{"compound": "Tl(10-10)/1L-BiOCl contact", "method": "ML-r2SCAN+rVV10", "ideal work of separation (unrelaxed) [J/m^2]": 0.30}